Estimated by a model fitted to DFT

Crystal & Symmetry & System & Functional & Result \\
\hline
diamond cubic Si & No. 227 & vacancy–Na defect pair ($\mathrm{Vac_{Si}}$–$\mathrm{Na_{i}}$) & ML-predicted hybrid DFT (HSE06) & complex binding energy (($\mathrm{Vac_{Si}}$-$\mathrm{Na_{i}}$)$^{-1}$ formed from $\mathrm{Vac_{Si}}^{-2}$ + $\mathrm{Na_{i}}^{+1}$, energy cost of separating the pair) 1.32 eV \\
monoclinic HfO$_2$ & - & Zr–Co defect pair ($\mathrm{Zr_{Hf}}$–$\mathrm{Co_{i}}$) & ML-predicted hybrid DFT (HSE06) & complex binding energy (neutral pair from neutral constituents, energy cost of separating the pair) 0.08 eV \\
4H-SiC & No. 186 & Al–Ti defect pair ($\mathrm{Al_{Si}}$–$\mathrm{Ti_{C}}$) & ML-predicted hybrid DFT (HSE06) & complex binding energy (neutral pair from neutral constituents, energy cost of separating the pair) 1.56 eV \\
α-quartz SiO$_2$ & - & Li–Cu defect pair ($\mathrm{Li_{Si}}$–$\mathrm{Cu_{i}}$) & surrogate hybrid DFT (HSE06) & complex binding energy (($\mathrm{Li_{Si}}$-$\mathrm{Cu_{i}}$)$^{+2}$ formed from $\mathrm{Li_{Si}}^{+1}$ + $\mathrm{Cu_{i}}^{+1}$, energy cost of separating the pair) 2.02 eV \\
alpha-Al$_2$O$_3$ & - & Lu–Na defect pair ($\mathrm{Lu_{Al}}$–$\mathrm{Na_{Al}}$) & ML-hybrid DFT (HSE06) & complex binding energy (($\mathrm{Lu_{Al}}$-$\mathrm{Na_{Al}}$)$^{+1}$ formed from $\mathrm{Lu_{Al}}^{0}$ + $\mathrm{Na_{Al}}^{+1}$, energy cost of separating the pair) 0.48 eV \\
wurtzite AlN & - & Cr diffusing interstitially, charge state +2 & surrogate hybrid DFT (HSE06) & migration barrier 2.33 eV \\
monoclinic ordered Hf$_{0.5}$Zr$_{0.5}$O$_2$ & No. 7 & La–Cu defect pair ($\mathrm{La_{Zr}}$–$\mathrm{Cu_{i}}$), alloy with ordered site occupancy & estimated hybrid DFT (HSE06) & complex binding energy (($\mathrm{La_{Zr}}$-$\mathrm{Cu_{i}}$)$^{0}$ formed from $\mathrm{La_{Zr}}^{-1}$ + $\mathrm{Cu_{i}}^{+1}$, energy cost of separating the pair) 0.33 eV \\
cubic GaAs & - & Re–Zn defect pair ($\mathrm{Re_{Ga}}$–$\mathrm{Zn_{Ga}}$) & ML-estimated hybrid DFT (HSE06) & complex binding energy (p-type limit, E$_F$ = E$_v$, energy cost of separating the pair) 0.54 eV \\